# Values estimated by a neural network for real and hypothetical materials (not calculations)

Zr2TiBi in No. 147 / ML-DFT (r2SCAN) (remark: without LO-TO splitting) / ω_max(Γ): 235 cm^-1
CaPb3/Si (100) interface / ML-DFT (r2SCAN) / γ_int: 0.61 J/m^2
Ge2P2Se6 in Pc, neutral Se vacancy, Se-rich / ML-DFT (r2SCAN) / ΔEf: 0.91 eV
(100) CsNb(VO4)2 surface in No. 12, from the bulk band edges / ML-hybrid DFT (HSE06) / IP: 8.90 eV
PbLaCrMoO6 in No. 7 / ML-r²SCAN+U and HSE06 / static dielectric constant: 38.1
FeB4 on ZnO(000-1) / ML-DFT (r2SCAN) / γ_int: 0.66 J/m^2
W2ON5 in No. 63 / ML-DFT (r2SCAN) / formation energy from the elements: -0.37 eV per atom
Ag3TeF in No. 14 / ML-DFT (r2SCAN) / predicted electronic band gap: 0.11 eV
Ti2ReC2 in No. 62 / ML-DFT (r2SCAN) / formation energy from the elements: -0.67 eV per atom
Tm/c-BN (001) interface / ML-DFT (r2SCAN) / γ_int: 0.64 J/m^2
HfPd2GaAu in No. 11 / ML-DFT (r2SCAN) / predicted electronic band gap: 0.00 eV
Ba2Y6AlF25 in No. 2 / ML-DFT (r2SCAN) / hole effective mass: 17.1 m0
AcGa3(BO3)4 in No. 2 / ML-r²SCAN+rVV10 / me*: 0.51 m0
Zn3Te2Se in No. 44 / ML-TASK / predicted electronic band gap: 2.51 eV
KBe4AlAsP3 in Imm2, (310) surface, from the bulk band edges / ML-hybrid DFT (HSE06) / IP: 4.70 eV
2L-KC2H3O3 / ML-r²SCAN+rVV10 (remark: this method failed a lab check) / work of separation: 0.223 J/m^2
AgCuCdSiTe4 in No. 82, Sr atom occupying an Ag lattice site, at the chemical potential limit most favorable to the defect / ML-r²SCAN+rVV10 with HSE06 band edges (remark: further charges may be stable) / defect formation energy E^f for a mid-gap Fermi level: 2.08 eV
a-Ge0.62B0.29Y0.09O0.759N0.701 / ML-r²SCAN+rVV10 (remark: a learned potential made the glass) / energy of formation: -1.35 eV per atom
Mg5InSn6 in No. 71 / ML-DFT (r2SCAN) / K0: 49.2 GPa
ZnCoW2O8 in No. 10 / ML-r²SCAN+U and HSE06 / electronic dielectric constant: 4.92
LiTiSe2 in P-3m1 / ML-r²SCAN+rVV10, from the Fermi surface / mean free-carrier plasma frequency ωpl: 1.76 eV
interface of AlAs0.25Sb0.75 with In0.875Al0.0625Ga0.0625As, pseudomorphic on GaAs(001) / ML-HSE06+SOC (remark: this method failed a lab check) / valence band offset (AlAs0.25Sb0.75 relative to In0.875Al0.0625Ga0.0625As): 0.25 eV
YbCo3O6 in No. 12, temperature: 300 / ML-DFT (r2SCAN) / direction-averaged phonon thermal conductivity of the isotopically pure crystal at 300 K from the Boltzmann transport equation with r2SCAN: 27.2 W/(m·K)
In0.625Al0.1875Ga0.1875As/In0.75Al0.1875Ga0.0625P on InP(001) / ML-HSE06+SOC (remark: this method failed a lab check) / valence band offset (In0.625Al0.1875Ga0.1875As relative to In0.75Al0.1875Ga0.0625P): 0.38 eV